Machine-learning estimates, not calculations

[surrogate r2SCAN+rVV10] Pb(001)/MoSi2(110) interface (remark: this method has passed no lab check, and failed one on pairs that react): W_sep = 1.4 J m⁻²